crystal  symmetry  case  method  remark  result
Cd1 Mg2 O3  Cc  -  ML-DD-RSH-CAM with spin-orbit coupling  -  predicted energy gap 4.88 eV
Hg1 Li2 Sn1 Te4  I4̄2m  -  ML-r²SCAN+rVV10  -  average lattice thermal conductivity κL at 300 K without isotope scattering (Boltzmann transport equation, r2SCAN) 1.59 W/m-K
Sr5As2O2  C2/m  -  ML-r²SCAN+rVV10  -  enthalpy of formation -2.01 eV/atom
Sc₃In/InAlP₂(001) stack  -  -  ML-r2SCAN  -  interfacial energy γ -1.44 J m-2
ordered Ge₀.₂₅Si₀.₇₅O₂  P3₂21  boron-for-silicon substitution (B_Si), defect formation energy minimized over growth conditions  ML-r²SCAN with HSE06 band edges  further charges may be stable  formation energy for EF in the middle of the band gap 0.85 eV
LiTlBa2Mg4Te2O8(VO4)4  R3  -  ML-r2SCAN  -  shear modulus 40.6 GPa
Fe13 O18 Sr1  P1  neutral strontium vacancy (V_Sr), strontium-rich environment  ML-r²SCAN+U  -  energy of formation 5.50 eV
C₉H₁₅ClN₂O₃  P2₁  -  ML-r²SCAN+rVV10  -  valence-band hole effective mass 10.2 m₀
a-SiO₂/a-HfO₂ interface with Al–Ti oxide interlayer (cation ratio 50:50)  -  -  ML-r2SCAN  a learned potential made the glass; this method failed a lab check; the HfO2 is largely crystalline  ΔVT 0.081 V
Ti4CrRh3  P4/mmm  (105) surface  ML-RPBE  -  adsorption energy of OH calculated with the RPBE functional -1.76 eV
Cu1 N2 Y2  R3̄m  -  ML-r2SCAN  -  predicted energy gap 0.00 eV
Ag1 Mg1 Sb9 V2  Cc  -  ML-r2SCAN  -  plasma energy 1.46 eV